Si2Zn (space group Immm) was studied in ML-r2SCAN meta-GGA, where its interband ε2 (5 eV) equals 12.
MgNiIrGa (space group Pmmm) was studied in ML-r2SCAN meta-GGA, where its interband ε2 (5 eV) equals 7.1.
ScCuPtPd (space group Pmmm) was studied in ML-r2SCAN meta-GGA, where its interband ε2 (5 eV) equals 7.9.
Within ML-r2SCAN+rVV10, TaAgNSe (space group Pmna) is found to have an interband ε2 (5 eV) of 9.
RhRuMoCo (space group Pmmm) was studied in ML-r2SCAN meta-GGA, where its interband ε2 (5 eV) equals 8.0.
Within ML-r2SCAN meta-GGA, AgMgSr$_4$ (space group P2$_1$/m) is found to have an interband ε2 (5 eV) of 2.1.
Within ML-r2SCAN meta-GGA, YLaPSe (space group R3m) is found to have an interband ε2 (5 eV) of 7.9.
Within ML-r2SCAN meta-GGA, CaScGa3 (space group Cmcm) is found to have an interband ε2 (5 eV) of 9.
Co$_3$Mg$_2$CuO$_8$ (space group R3m) was studied in ML-r2SCAN+U, where its interband ε2 (5 eV) equals 2.7.
Within ML-r2SCAN meta-GGA, Ni$_7$Ti (space group P$\bar{6}$m2) is found to have an interband ε2 (5 eV) of 7.2.
Within ML-r2SCAN meta-GGA, AuNiMn$_2$N (space group P4/mmm) is found to have an interband ε2 (5 eV) of 8.1.
Sn$_7$Ni$_5$La (space group Imm2) was studied in ML-r2SCAN meta-GGA, where its interband ε2 (5 eV) equals 11.
Within ML-r2SCAN meta-GGA, La4ScRh5 (space group P4/mmm) is found to have an interband ε2 (5 eV) of 10.
Zn$_8$HfMg$_2$ (space group C2/m) was studied in ML-r2SCAN meta-GGA, where its interband ε2 (5 eV) equals 4.2.
Within ML-r2SCAN meta-GGA, Li3Mg4Ga (space group R-3m) is found to have an interband ε2 (5 eV) of 1.4.
Zr$_2$Cu$_6$Sc (space group P4/mmm) was studied in ML-r2SCAN meta-GGA, where its interband ε2 (5 eV) equals 8.4.
RhAuSe$_4$ (space group C2/m) was studied in ML-r2SCAN meta-GGA, where its interband ε2 (5 eV) equals 5.8.
Mo$_4$NiCuMg$_2$N$_4$ (space group P1) was studied in ML-r2SCAN meta-GGA, where its interband ε2 (5 eV) equals 9.
Al$_2$Au$_8$Y (space group C2/m) was studied in ML-r2SCAN meta-GGA, where its interband ε2 (5 eV) equals 5.6.
Within ML-r2SCAN meta-GGA, Ga$_6$IrSr$_2$ (space group P4mm) is found to have an interband ε2 (5 eV) of 6.5.
Within ML-r2SCAN meta-GGA, BaMg7 (space group Fm-3m) is found to have an interband ε2 (5 eV) of 1.2.
Within ML-r2SCAN meta-GGA, ZnAg$_2$Ca$_4$ (space group R$\bar{3}$m) is found to have an interband ε2 (5 eV) of 3.1.
Pd$_2$Ba$_3$Sb$_4$ (space group C2/m) was studied in ML-r2SCAN+rVV10, where its interband ε2 (5 eV) equals 6.6.
Within ML-r2SCAN meta-GGA, Ni$_2$CrNb$_{20}$BP$_{12}$ (space group P$\bar{3}$1m) is found to have an interband ε2 (5 eV) of 11.
In$_5$PdTi (space group P4/mmm) was studied in ML-r2SCAN meta-GGA, where its interband ε2 (5 eV) equals 7.0.
Within ML-r2SCAN meta-GGA, Y2CrNi3 (space group P63/mmc) is found to have an interband ε2 (5 eV) of 6.8.
Within ML-r2SCAN meta-GGA, AgZr$_6$O (space group Pm$\bar{3}$) is found to have an interband ε2 (5 eV) of 6.5.
V8CoNiAs10 (space group P-4) was studied in ML-r2SCAN meta-GGA, where its interband ε2 (5 eV) equals 12.
Pt$_7$In$_4$ (space group Cmce) was studied in ML-r2SCAN meta-GGA, where its interband ε2 (5 eV) equals 7.1.
SrPd3Hf2 (space group P6/mmm) was studied in ML-r2SCAN meta-GGA, where its interband ε2 (5 eV) equals 8.4.
Within ML-r2SCAN meta-GGA, AgAu2Sn2 (space group Immm) is found to have an interband ε2 (5 eV) of 4.0.
Os$_7$CuMg$_{16}$Sr$_2$ (space group P31m) was studied in ML-r2SCAN meta-GGA, where its interband ε2 (5 eV) equals 4.9.